Estimates from a network trained on simulations for real and hypothetical materials (not calculations).

When the amorphous Ta₀.₅Si₀.₅O₁.₆₄N₀.₄₁/ML molybdenum disulfide interface is calculated with ML-r2SCAN with hybrid band edges (remark: a learned potential made the glass; this method failed a lab check), the band offset CBM(Ta₀.₅Si₀.₅O₁.₆₄N₀.₄₁) − CBM(MoS₂) is 1.28 eV.
We ran ML-r2SCAN with HSE06 band edges on Mg vacancy in Mg3BaO4 (P-43m) (in the growth that favours it most) (remark: further charges may be stable) and found that its energy of defect formation with the Fermi level at the gap centre is 2.03 eV.
We ran ML-r²SCAN on Ni in Ta at 800 K and found that its ΔG_seg at grain boundaries is -1.30 eV.
When amorphous Ge₉Te₇₁Se₂₀ (at.%) is calculated with ML-r2SCAN with HSE06's shift (remark: a learned potential made the glass; this method failed a lab check), the estimated optical band gap (Tauc) is 0.65 eV.
When amorphous Si₉Sb₁₅Te₇₆ (at.%) is calculated with ML-r2SCAN+D3 (remark: a learned potential made the glass), the per-atom formation energy is 0.05 eV/atom.
When amorphous Ni₅₁Zr₂₉W₂₀ (at.%) is calculated with ML-r²SCAN (remark: a learned potential made the glass; the modulus is about 15% above a fully relaxed glass's), the modulus of elasticity is 119 GPa.
When V_Ba migration in rhombohedral BaCo₄O₈ (R3̄m) (ion charge: 2, path: the easiest) is calculated with ML-r2SCAN+U on a learned potential's paths, the migration barrier is 1.26 eV.
When the barium bismuthate (001)/GST124(0001) heterointerface is calculated with ML-r2SCAN+rVV10 with HSE06 band edges, the band offset VBM(BaBiO₃) − VBM(GeSb₂Te₄) is -0.05 eV.
We ran ML-r²SCAN on hexagonal ordered K₂.₅Li₀.₅As (P6₃/mmc) and found that its optical dielectric constant calculated with r2SCAN is 5.49.
We ran ML-r²SCAN on Mg3Al on amorphous Al2O3 (remark: a learned potential made the glass; this method failed a lab check) and found that its EWF is 3.39 eV.
When MgSe/Hg0.4375Zn0.5625S on InP(001) is calculated with ML-HSE06+SOC (remark: this method failed a lab check), the band offset VBM(MgSe) − VBM(Hg₀.₄₃₇₅Zn₀.₅₆₂₅S) is -0.73 eV.
When the β-Ga₂O₃/β-In₀.₅Al₁.₅O₃ heterojunction, (001) orientation, at the in-plane lattice constant of β-Al₁.₂₅Ga₀.₇₅O₃ is calculated with an ML model of a dielectric-dependent hybrid+SOC (remark: this method failed a lab check), the band offset VBM(β-Ga₂O₃) − VBM(β-Al₁.₅In₀.₅O₃) is 0.16 eV.
When amorphous Si66P34 oxynitride with 55% N is calculated with ML-r2SCAN+rVV10 (remark: a learned potential made the glass), the modulus of elasticity is 156 GPa.
When BaPd(010) deposited on aluminum nitride (112̄0), lattice match 2 is calculated with ML-r2SCAN+rVV10 with HSE06 band edges (remark: this method failed a lab check), the Schottky barrier Φn is 2.39 eV.
We ran ML-r²SCAN on the orthorhombic ordered MnAs₀.₅P₀.₅(111) surface (Pmma) and found that its surface formation energy is 0.85 J/m^2.
We ran ML-r2SCAN+U on a learned potential's paths on V_O migration in monoclinic K₅Cu₃O₄ (P2₁) (ion charge: -2, path: the easiest) and found that its migration barrier is 0.74 eV.
When amorphous Sc₀.₅₆W₀.₄₄O₁.₀₁N₀.₇₆ is calculated with ML-r2SCAN+rVV10 (remark: a learned potential made the glass), the energy of formation ΔEf is -2.30 eV/atom.
We ran ML-r2SCAN with HSE06 band edges on V_Ag in monoclinic AgInSeS (Cc) (optimal growth conditions for forming the defect) (remark: further charges may be stable) and found that its energy of defect formation with the Fermi level at the gap centre is 0.50 eV.
When amorphous (Al₂O₃)₀.₄₃₉(CaO)₀.₅₆₁ is calculated with ML-r2SCAN with HSE06's shift (remark: a learned potential made the glass; this method failed a lab check), the estimated optical band gap (Tauc) is 5.38 eV.
When rhombohedral HgMn₄F₁₀ (R3̄m) is calculated with ML-r²SCAN, the hole effective mass is 7.7 m₀.
When P-6m2 WN(0001) on Cmcm BaPdS2(110) is calculated with ML-r2SCAN+rVV10 with HSE06 band edges (remark: this method failed a lab check), the Schottky barrier Φn is 0.11 eV.
When orthorhombic K₃PdHS₂O₆Cl₂ (Cmc2₁) is calculated with ML-r²SCAN, the static dielectric constant ε0 is 5.98.
When rhombohedral Y₂ScAg₃Sn₃ (R3̄m) is calculated with ML-r²SCAN, the ħω_p is 2.03 eV.
When monoclinic Ba₅CaO₆ (C2/m) is calculated with ML-r2SCAN and r2SCAN+rVV10, the static dielectric constant ε0 is 47.7.